Machine-learning estimates, not calculations

HfO$_{2}$ (Pca2$_{1}$), Zr$_\text{Hf}$-Br$_\text{O}$ complex by ML-hybrid DFT (HSE06) (remark: shallow levels aren't counted) => transition level above valence band (+1/-1) 5.14 eV